Estimates, from a fitted model

# ML-estimated volume per atom [Å³]; ML-estimated Debye characteristic temperature [K]; ML-estimated bulk modulus [GPa]; ML-estimated highest phonon frequency [THz]; ML-estimated melting point [K]
Na$_{2}$TeAsO$_{11}$ 15.54, 278, 26.0, 30, 577
Sr$_{4}$NbW$_{3}$O$_{12}$ 12.93, 423, 168, 24, 1952
YFe$_{3}$(AlO$_{3}$)$_{4}$ 9.60, 718, 221, 23, 1774
Li$_{6}$FeCoN$_{3}$O$_{10}$ 9.99, 436, 58, 32, 815
ZnB2Pt2 11.45, 314, 217, 22, 1382
Rb$_{2}$PdS$_{2}$ 26.4, 216, 37.6, 10, 1113
AgSi$_{2}$Se$_{2}$O$_{6}$F$_{6}$ 13.92, 270, 27.7, 31, 606
Rh$_{6}$CoClO$_{10}$ 11.28, 382, 191, 20, 1583